Output of a DFT surrogate for real and hypothetical materials.

When Sn–Hf–Si–Zr–O glass (18 at.% Sn, 10 at.% Hf, 3.7 at.% Si, 1.7 at.% Zr and 66.7 at.% O) is calculated with ML-r2SCAN with HSE06's shift (remark: a learned potential made the glass; this method failed a lab check), the predicted Tauc gap is 3.49 eV. We ran ML-r2SCAN with HSE06's shift on Lu–Hf–O glass (22.6 at.% Lu, 14.5 at.% Hf and 62.9 at.% O) (remark: a learned potential made the glass; this method failed a lab check) and found that its predicted Tauc gap is 5.39 eV. We ran ML-r2SCAN with HSE06's shift on SiAsSe glass (atomic ratio Si:As:Se = 31:45:24) (remark: a learned potential made the glass; this method failed a lab check) and found that its predicted Tauc gap is 1.47 eV. We ran ML-r2SCAN with HSE06's shift on amorphous Si65Al23Co8La4 oxide (remark: a learned potential made the glass; this method failed a lab check) and found that its predicted Tauc gap is 5.50 eV. We ran ML-r2SCAN with HSE06's shift on Si–Ba–Ge–B–O glass (19.4 at.% Si, 13.7 at.% Ba, 3.8 at.% Ge, 1.1 at.% B and 61.9 at.% O) (remark: a learned potential made the glass; this method failed a lab check) and found that its predicted Tauc gap is 5.76 eV. We ran ML-r2SCAN with HSE06's shift on amorphous S80W15Al5 oxide (remark: a learned potential made the glass; this method failed a lab check) and found that its predicted Tauc gap is 4.41 eV. When GeTeSe glass (atomic ratio Ge:Te:Se = 5:92:3) is calculated with ML-r2SCAN with HSE06's shift (remark: a learned potential made the glass; this method failed a lab check), the predicted Tauc gap is 0.49 eV. We ran ML-r2SCAN with HSE06's shift on amorphous Si44Mg33Y23 oxynitride with 42% N (remark: a learned potential made the glass; this method failed a lab check) and found that its predicted Tauc gap is 4.49 eV. We ran ML-r2SCAN with HSE06's shift on Al–Sn–Si–O glass (25.1 at.% Al, 7.9 at.% Sn, 4.5 at.% Si and 62.5 at.% O) (remark: a learned potential made the glass; this method failed a lab check) and found that its predicted Tauc gap is 4.05 eV. When amorphous Zr71Fe22Mg7 oxide is calculated with ML-r2SCAN with HSE06's shift (remark: a learned potential made the glass; this method failed a lab check), the predicted Tauc gap is 4.46 eV. We ran ML-r2SCAN with HSE06's shift on AsSbTe glass (atomic ratio As:Sb:Te = 36:11:53) (remark: a learned potential made the glass; this method failed a lab check) and found that its predicted Tauc gap is 0.66 eV. When La–Na–Zr–O glass (25.5 at.% La, 8.4 at.% Na, 7.9 at.% Zr and 58.2 at.% O) is calculated with ML-r2SCAN with HSE06's shift (remark: a learned potential made the glass; this method failed a lab check), the predicted Tauc gap is 4.95 eV. We ran ML-r2SCAN with HSE06's shift on amorphous Sr96Y4 oxide (remark: a learned potential made the glass; this method failed a lab check) and found that its predicted Tauc gap is 3.62 eV. When GeSiSe glass (atomic ratio Ge:Si:Se = 16:14:70) is calculated with ML-r2SCAN with HSE06's shift (remark: a learned potential made the glass; this method failed a lab check), the predicted Tauc gap is 1.79 eV. When Sn–P–O glass (28.4 at.% Sn, 4.2 at.% P and 67.4 at.% O) is calculated with ML-r2SCAN with HSE06's shift (remark: a learned potential made the glass; this method failed a lab check), the predicted Tauc gap is 2.53 eV. When FeGeTeSe glass (atomic ratio Fe:Ge:Te:Se = 5:6:78:11) is calculated with ML-r2SCAN with HSE06's shift (remark: a learned potential made the glass; this method failed a lab check), the predicted Tauc gap is 0.62 eV. When SiAsSb glass (atomic ratio Si:As:Sb = 27:30:43) is calculated with ML-r2SCAN with HSE06's shift (remark: a learned potential made the glass; this method failed a lab check), the predicted Tauc gap is 0.48 eV. We ran ML-r2SCAN with HSE06's shift on BiSiSe glass (atomic ratio Bi:Si:Se = 52:38:10) (remark: a learned potential made the glass; this method failed a lab check) and found that its predicted Tauc gap is 0.60 eV. When non-crystalline Ba3Si is calculated with ML-r2SCAN with HSE06's shift (remark: a learned potential made the glass; this method failed a lab check), the predicted Tauc gap is 1.79 eV. When ZrSbSe glass (atomic ratio Zr:Sb:Se = 37:23:40) is calculated with ML-r2SCAN with HSE06's shift (remark: a learned potential made the glass; this method failed a lab check), the predicted Tauc gap is 1.70 eV. We ran ML-r2SCAN with HSE06's shift on Si–Al–O–N glass (36.7 at.% Si, 5.5 at.% Al, 10.4 at.% O and 47.4 at.% N) (remark: a learned potential made the glass; this method failed a lab check) and found that its predicted Tauc gap is 4.76 eV. When Si–Pb–O glass (29.6 at.% Si, 5.6 at.% Pb and 64.8 at.% O) is calculated with ML-r2SCAN with HSE06's shift (remark: a learned potential made the glass; this method failed a lab check), the predicted Tauc gap is 5.09 eV. We ran ML-r2SCAN with HSE06's shift on Sr–O–N glass (50.9 at.% Sr, 45.7 at.% O and 3.4 at.% N) (remark: a learned potential made the glass; this method failed a lab check) and found that its predicted Tauc gap is 2.82 eV. We ran ML-r2SCAN with HSE06's shift on amorphous Hf87La8Al5 oxynitride with 50% N (remark: a learned potential made the glass; this method failed a lab check) and found that its predicted Tauc gap is 3.25 eV. We ran ML-r2SCAN with HSE06's shift on Ge–Si–O glass (23 at.% Ge, 10.3 at.% Si and 66.7 at.% O) (remark: a learned potential made the glass; this method failed a lab check) and found that its predicted Tauc gap is 5.30 eV. When amorphous Ti52Fe48 oxide is calculated with ML-r2SCAN with HSE06's shift (remark: a learned potential made the glass; this method failed a lab check), the predicted Tauc gap is 3.90 eV. When Ba–Si–Ti–O glass (13.2 at.% Ba, 12.8 at.% Si, 11.7 at.% Ti and 62.3 at.% O) is calculated with ML-r2SCAN with HSE06's shift (remark: a learned potential made the glass; this method failed a lab check), the predicted Tauc gap is 4.62 eV. We ran ML-r2SCAN with HSE06's shift on non-crystalline TaAgGeAs (atomic ratio Ta:Ag:Ge:As = 41:23:27:9) (remark: a learned potential made the glass; this method failed a lab check) and found that its predicted Tauc gap is 2.09 eV. When Y–La–Sc–O glass (18.4 at.% Y, 16.4 at.% La, 5.2 at.% Sc and 60 at.% O) is calculated with ML-r2SCAN with HSE06's shift (remark: a learned potential made the glass; this method failed a lab check), the predicted Tauc gap is 5.16 eV. We ran ML-r2SCAN with HSE06's shift on Zr–Al–La–O glass (23.9 at.% Zr, 8.5 at.% Al, 2.8 at.% La and 64.8 at.% O) (remark: a learned potential made the glass; this method failed a lab check) and found that its predicted Tauc gap is 5.26 eV. We ran ML-r2SCAN with HSE06's shift on Si–Al–O–N glass (31.9 at.% Si, 9 at.% Al, 22.4 at.% O and 36.6 at.% N) (remark: a learned potential made the glass; this method failed a lab check) and found that its predicted Tauc gap is 5.01 eV. We ran ML-r2SCAN with HSE06's shift on Ta–Hf–Zr–O glass (22.7 at.% Ta, 4.4 at.% Hf, 2.4 at.% Zr and 70.5 at.% O) (remark: a learned potential made the glass; this method failed a lab check) and found that its predicted Tauc gap is 4.71 eV.